Estimated by a model fitted to DFT

- monoclinic HfO2, pair made of a copper interstitial and a lithium interstitial: estimated HSE06 binding energy of the complex (neutral pair from neutral constituents, isolated defects minus complex) 1.39 eV
- Al2O3 [R-3c, No. 167], migration of the yttrium interstitial, corundum, q = +3: estimated HSE06 migration barrier 3.79 eV
- Y2O3 [Ia-3], W migration by the vacancy mechanism, bixbyite, on Y's site, paired with a vacancy of Y, charge -2: ML-HSE06 migration barrier 3.19 eV
- BeO [P63mc], Ge migration by the vacancy mechanism, wurtzite, on Be's site, paired with a vacancy of Be, charge 0: surrogate r²SCAN migration barrier 2.28 eV
- 4H-SiC, pair made of gold on the carbon site and an oxygen interstitial: ML-estimated HSE06 (remark: shallow levels aren't counted) (3−/2−) CTL below the CBM 0.29 eV
- monoclinic ZrO2 [P21/c], As on Zr's site next to a vacancy of O: surrogate HSE06 binding energy of the complex (EF at the CBM, isolated defects minus complex) 1.63 eV
- α-quartz SiO2, pair made of zinc on the silicon site and a copper interstitial: ML-HSE06 (remark: shallow levels aren't counted) (−/0) CTL above the VBM 2.52 eV
- rutile TiO2 [P42/mnm, No. 136], pair made of nitrogen on the oxygen site and antimony on the titanium site: ML-predicted HSE06 (remark: shallow levels aren't counted) (−/0) CTL above the VBM 3.2 eV
- zinc-blende GaAs [F-43m], Mo on Ga's site next to S on As's site: ML-predicted HSE06 (remark: shallow levels aren't counted) (+/2+) CTL above the VBM 0.34 eV
- TaN [P-6m2, No. 187], diffusion of the Ni_{N}-V_{N} complex, WC-type: ML-estimated r²SCAN migration barrier 4.6 eV
- cubic In2O3, pair made of hafnium on the indium site and an indium vacancy: ML-estimated HSE06 (remark: shallow levels aren't counted) (2−/+) CTL above the VBM 1.74 eV
- zircon (ZrSiO4), pair made of lanthanum on the silicon site and an iron interstitial: surrogate HSE06 binding energy of the complex (neutral pair from neutral constituents, isolated defects minus complex) 3.72 eV